Within an ML model of a dielectric-dependent hybrid + SOC, Ca0.5Pb0.5Zr0.75Sn0.25O3/Ba0.5Sr0.5Zr0.75Sn0.25O3 on Sr0.5Pb0.5Sn0.25Ti0.75O3(001) (remark: this method failed a lab check) is found to have a conduction band step from the first layer to the second layer of 0.09 eV.